Sample: UPNi2. Known ML-estimated atomic volume: 14.53 Å³.
KNpNb5O12F    ML-estimated volume per atom    12.81 Å³